{"formula": "BiRuSe", "sg": "P2₁/c", "case": "point defect O_Se, in the growth regime where the defect forms most readily", "xc": "ML-r²SCAN with HSE06 band edges", "remark": "further charges may be stable", "formation energy with Fermi level in mid gap [eV]": 2.18}
{"formula": "Tl3Sc(PO4)2", "sg": "Cmm2", "case": "Sc and Tl on each other's sites, charge: 0", "xc": "ML-r2SCAN", "energy to exchange two nearby atoms [eV]": 2.58}
{"formula": "rutile-structured zinc fluoride (100)/iron(110) interface", "xc": "ML-r²SCAN+rVV10 with HSE06 band edges", "electron barrier [eV]": 1.75}
{"formula": "junction between InGaAs (In content 31.25%) and MgSSe (Se content 75%) on a (001) InP substrate", "xc": "ML-HSE06+SOC", "remark": "this method failed a lab check", "hole barrier from the first layer into the second [eV]": 1.96}
{"formula": "BaCrIO₆", "sg": "C2/m", "xc": "ML-r2SCAN", "hole mass [m_e]": 14.3}
{"formula": "Ca₂Pd₄Mn₃Ge", "sg": "P4̄m2", "xc": "ML-r2SCAN", "formation energy [eV/atom]": -0.56}
{"formula": "Mn3Fe2Sc(PO4)6", "sg": "P1", "xc": "ML-r²SCAN+U", "mean electron effective mass [m_e]": 2.01}
{"formula": "Al₃₅CrN₃₆", "sg": "Cm", "xc": "ML-r2SCAN", "formation energy [eV/atom]": -1.56}